Surrogate-model predictions

Q: What does ML-predicted r2SCAN+rVV10 give for Ca(100) [Fm-3m]/PbI2(0001) [P6_3mc] [4H polytype] (remark: this method failed a lab check: work of separation)?
A: The separation work is 1.07 J/m².

Q: What does ML-predicted r2SCAN+rVV10 give for Cmc21 K2S3(010) on Pna21 ZnSiN2(010)?
A: The separation work is 0.84 J/m².

Task: estimate the ML-predicted r2SCAN+rVV10 result for WC(10-11) [P-6m2]/LiRhO2(10-14) [R-3m] (remark: this method failed a lab check: work of separation).
Answer: separation work 3.35 J/m²

Task: estimate the ML-predicted r2SCAN+rVV10 result for Al(111) on KBr(001) (rock salt structure) (remark: this method failed a lab check: a work of adhesion's change between two substrates).
Answer: ideal work of separation (W_sep) 0.28 J/m²

Q: What does ML-predicted r2SCAN+rVV10 give for HfRu(110) [Pm-3m]/LaRh2(111) [Fd-3m]?
A: The separation work is 3.26 J/m².

Task: estimate the ML-predicted r2SCAN+rVV10 result for the Pt(111)/MgTiO3(10−14) interface (remark: this method failed a lab check: a work of adhesion's change between two substrates).
Answer: ideal work of separation (W_sep) 1.08 J/m²

Task: estimate the ML-predicted r2SCAN+rVV10 result for Tl(0001) on TaN(001) (rock salt structure) (remark: this method has passed no lab check, and failed one on pairs that react).
Answer: ideal work of separation (W_sep) 1.15 J/m²

Q: What does ML-predicted r2SCAN+rVV10 give for Ta2Te3(20-1) [C2/m]/Cs2S(100) [Pnma] (remark: this method failed a lab check: work of separation)?
A: The separation work is 0.38 J/m².

Task: estimate the ML-predicted r2SCAN+rVV10 result for HfC(100) [Fm-3m]/Ti2InN(10-10) [P6_3/mmc].
Answer: separation work 1.38 J/m²

Q: What does ML-predicted r2SCAN+rVV10 give for Ta(111) [Im-3m]/Ti(10-11) [P6_3/mmc]?
A: The separation work is 4.71 J/m².

Task: estimate the ML-predicted r2SCAN+rVV10 result for ZnP2(001) [P4_32_12]/LiCl(100) [Fm-3m].
Answer: separation work 0.33 J/m²

Task: estimate the ML-predicted r2SCAN+rVV10 result for TaS3(10-1) [P2_1/m]/Cs2PbCl6(110) [Fm-3m] (remark: this method failed a lab check: work of separation).
Answer: separation work 0.16 J/m²